Formula, Symmetry, Functional, Remark, Result
half-Heusler TaRuSb(110) on cubic zinc selenide (110), -, ML-r²SCAN+rVV10 with HSE06 band edges, -, VBM of TaRuSb relative to ZnSe 1.29 eV
Nb3 O9 Y1, P2₁/m, ML-r2SCAN, -, "κL (avg., isotopically pure, 300 K, r2SCAN-BTE) 4.5 W/m-K"
Ti₂Pd/zinc sulfide (001) Schottky contact, -, ML-r2SCAN, -, γ_int -0.12 J/m^2
melt-quenched amorphous Sb₄₂Se₃₀S₂₈, -, ML-r²SCAN+D3, a learned potential made the glass, estimated E_gap (excl. tail states) 1.58 eV